LiZnAlH6 (P321) / an ML model of an optimally tuned hybrid / predicted band gap 5.5 eV